Crystal  Space group  System  Theory  Remark  Result
CaAgRuF6  P4_2nm, #102  -  ML-r2SCAN  -  effective mass of holes 18.6 m_0
MgIn2SeS3  P1  -  ML-r2SCAN and HSE06  -  high-frequency dielectric constant 5.05
amorphous Zr70Cr30 oxynitride with 54% N  -  -  ML-r2SCAN  a learned potential made the glass  static dielectric constant 27.3
hafnium(10-10)/ML gallium telluride contact  -  -  ML-r2SCAN+rVV10  -  unrelaxed separation energy per unit area 3.92 J m-2
amorphous Ta35Ti27Ge26Cu12 oxide  -  -  ML-r2SCAN+rVV10  a learned potential made the glass  Young's modulus E 84 GPa
Ti3Sn2C2  P-3m1  (01-12) surface  an ML model of the study of adsorption in HSE06 (starting from r2SCAN's structures)  -  energy of adsorption of CO from the Heyd–Scuseria–Ernzerhof (HSE06) functional -1.17 eV
(110) GaPSe4 surface  P-42c, #112  from the bulk band edges  ML-r2SCAN+rVV10  -  ionization potential (IP) 5.92 eV
Ba3Al2RhO6  Cm, #8  -  ML-r2SCAN+rVV10  -  shear modulus G 39.9 GPa
amorphous Hf0.78Y0.22O0.945N0.63  -  -  ML-r2SCAN+rVV10  a learned potential made the glass  formation energy E_f -2.93 eV atom⁻¹
Pm-3m NiAl(111) on P-6m2 TaN(11-20)  -  -  ML-r2SCAN+rVV10  this method failed a lab check  work of separation 3.91 J m-2
Ag  P6_3/mmc, #194  dilute Ir dopant  ML-r2SCAN  -  solution enthalpy referenced to the pure solute element 1.54 eV
junction between Al0.125Ga0.875As0.375Sb0.625 and magnesium sulfide (substrate: GaP(110))  -  -  ML-HSE06 with spin–orbit coupling  this method failed a lab check  conduction band offset ΔEc (positive if lower in Al0.125Ga0.875As0.375Sb0.625) 0.52 eV
amorphous SiO2/HfO2 with a mixed-oxide dipole layer (75% Yb, 25% Lu)  -  -  ML-r2SCAN  a learned potential made the glass; this method failed a lab check; the HfO2 is largely crystalline  ΔVT -0.262 V
junction between InAsSb (Sb content 12.5%) and gallium antimonide (substrate: InAs(001))  -  -  ML-HSE06 with spin–orbit coupling  this method failed a lab check  valence band offset ΔEv (positive if lower in GaSb) -0.43 eV
Sr5LaMo4O8F21  P1, #1  -  ML-r2SCAN  -  estimated bandgap 3.65 eV
(111) NbMo4Ga3 surface  I4/mcm, #140  -  ML-r2SCAN  -  surface energy 2.37 J m-2